Estimated by a model fitted to DFT

| formula | space group | case | theory | result |
|---|---|---|---|---|
| zinc-blende BN | - | C_B–Si_B pair | ML-HSE06 | binding energy (positive if they attract) (C_B(-1) + Si_B(-1) → C_B–Si_B(-2)) 1.31 eV |
| InP | - | B_In–Li_In pair | estimated HSE06 | binding energy (positive if they attract) (between neutral defects) 0.23 eV |
| rutile SnO2 | - | N_O–Cu_i pair | ML-estimated HSE06 | binding energy (positive if they attract) (N_O(+2) + Cu_i(+2) → N_O–Cu_i(+4)) -0.61 eV |
| monoclinic ZrO2 | P21/c | In on Zr's site next to interstitial Ni | surrogate HSE06 | binding energy (positive if they attract) (In_Zr(-1) + Ni_i(+1) → In_Zr–Ni_i(0)) 0.53 eV |
| beta-Ga2O3 | - | N_O–Sr_Ga pair | ML-HSE06 | binding energy (positive if they attract) (N_O(+2) + Sr_Ga(0) → N_O–Sr_Ga(+2)) 1.63 eV |
| diamond cubic Si | Fd-3m | Au on Si's site next to interstitial N | ML-HSE06 | binding energy (positive if they attract) (Au_Si(0) + N_i(0) → Au_Si–N_i(0)) 1.46 eV |
| polar orthorhombic HfO2 | Pca2_1, orthorhombic | Al_Hf–Te_O pair | ML-predicted HSE06 | binding energy (positive if they attract) (Al_Hf(-1) + Te_O(0) → Al_Hf–Te_O(-1)) 1.33 eV |
| GaN | - | Ga_i–K_i pair | ML-predicted HSE06 | binding energy (positive if they attract) (Ga_i(+1) + K_i(+1) → Ga_i–K_i(+2)) -0.15 eV |
| CuAu-type InGaAs2 | - | Be_Ga–Sn_Ga pair, chemically ordered alloy | ML-estimated HSE06 | binding energy (positive if they attract) (Fermi level at the conduction band's bottom) 0.29 eV |
| Ge | - | P_Ge–Li_i pair | ML-HSE06 | binding energy (positive if they attract) (between neutral defects) 0.02 eV |
| rutile TiO2 | P42/mnm | Ca on Ti's site next to Cl on O's site | surrogate HSE06 | binding energy (positive if they attract) (between neutral defects) 3 eV |
| 4H-SiC | - | F_i–Fe_i pair | ML-estimated HSE06 | binding energy (positive if they attract) (Fermi level at the conduction band's bottom) 0.41 eV |
| alpha-quartz GeO2 | - | Ca_Ge–Si_Ge pair | ML-predicted HSE06 | binding energy (positive if they attract) (Ca_Ge(+1) + Si_Ge(0) → Ca_Ge–Si_Ge(+1)) 0.66 eV |
| zircon (ZrSiO4) | - | As_O–Na_Zr pair | ML-HSE06 | binding energy (positive if they attract) (As_O(0) + Na_Zr(-3) → As_O–Na_Zr(-3)) 0.49 eV |
| tetragonal SrTiO3 | I4/mcm, tetragonal | Ag_Ti–Al_Ti pair | ML-HSE06 | binding energy (positive if they attract) (Ag_Ti(+1) + Al_Ti(-1) → Ag_Ti–Al_Ti(0)) 0.54 eV |
| bixbyite In2O3 | Ia-3, cubic | Al_In–B_In pair | estimated HSE06 | binding energy (positive if they attract) (between neutral defects) 0.02 eV |